Values estimated by a neural network for known or invented materials (not calculations):

V7Ru (I4/mmm) was studied in ML-r²SCAN, where its Debye temperature equals 373 K.